Neural-network predictions for real and hypothetical materials:

| crystal | symmetry | system | theory | result |
|---|---|---|---|---|
| monoclinic Al2TaSnN5 (aluminum tantalum tin nitride) | P21, monoclinic | - | ML-r²SCAN | estimated band gap in the presence of spin-orbit coupling 2.22 eV |
| orthorhombic Ni3(PO4)2 | Cmce, orthorhombic | - | ML-r2SCAN+U | Curie–Weiss temperature -10 K |
| Cu4SnP10 | R3m | - | ML-r2SCAN shifted to the HSE06 gap | ordinary refractive index at 589 nm 4.39 |
| orthorhombic Ta4MoC2 (tantalum molybdenum carbide) | Cmcm, orthorhombic | - | ML-r²SCAN | 550 nm reflectance 52.8 % |
| monoclinic Sr2ZnO3 (strontium zinc oxide) | C2/c, monoclinic | (10-1) surface plane, from the bulk band edges | ML-HSE06 | electron affinity (EA) 0.34 eV |
| tetragonal K3BiCl6 (potassium bismuth chloride) | P42/m, tetragonal | - | ML-r2SCAN shifted to the HSE06 gap + spin-orbit coupling | index of refraction at 589 nm 1.88 |
| hexagonal NiMgOS | P63mc, hexagonal | - | ML-r²SCAN | Fröhlich polaron coupling constant for holes 1.71 |
| trigonal SrSb2O6 | P-31m, trigonal | - | ML-r²SCAN | valence-band hole effective mass within the ab plane 6.7 m₀ |
| tetragonal Ta6Fe2CuRu2Au | P4/mmm, tetragonal | - | ML-r²SCAN | C66 68.5 GPa |
| hexagonal intermetallic CaFe2Pd9 | P6/mmm, hexagonal | - | ML-r²SCAN | universal anisotropy index A^U 0.44 |
| tetragonal CaIn2Ge (calcium indium germanide) | P4/nmm, tetragonal | - | ML-r²SCAN | ħω_p (max) 5.45 eV |
| trigonal PaSn3Sb2As | P321, trigonal | - | ML-r²SCAN | ρλ along the worst axis 173 ×10⁻¹⁶ Ω m² |